Rough figures, taken from calculations and perturbed at random

Calculations on the Oᵢ-Au_Si complex in silicon with approximate HSE06 hybrid DFT yield a complex binding energy (energy released on pairing) for E_F at the VBM of 0.4 eV.
Calculations on the v_O-Mg_Hf complex in orthorhombic hafnium oxide [Pca2₁] with approximate HSE06 hybrid DFT yield a complex binding energy (energy released on pairing) for E_F at midgap of 1.7 eV.